Estimates, from a fitted model

For each compound: ML-estimated highest zone-center phonon frequency [cm⁻¹]; ML-estimated formation enthalpy [eV/atom]; ML-estimated bulk modulus [GPa]; ML-estimated melting point [K]; ML-estimated isotropic shear modulus [GPa]
MnSbO₃: 651 -1.8 124 1500 60
Na₃WPSe₇: 453 -0.69 20.6 810 8.6
CsSeCN₀.₉₅O₀.₀₅ (Pnma): 2190 -0.42 11.9 500 4.69
As₂FeS₄: 409 -0.31 31.1 820 17.9
YHoO₃: 624 -3.9 153 2500 75
BaAgS₅: 469 -0.78 29.2 910 13.6
calcium arsenide: 243 -1.3 44.5 1800 24.8
Ba₂LiIO₆: 702 -2.1 89 1600 47.6
RbFeCr₂O₈: 951 -1.8 31.5 1100 19.0
Ge₀.₈₄Sn₀.₁₆O₂: 892 -1.9 214 1400 112
Cs2LiInBr6: 244 -1.7 16.6 800 8.5
LiCuAs: 329 -0.39 65 1100 29.3
ZnSc₂O₄: 663 -3.3 173 2300 78
CsMnC₂: 1561 0.12 37.3 1300 19.9
In3PO7: 1109 -2.1 147 1900 54
Zn₂InAsS₆: 421 -0.62 35.9 1100 19.1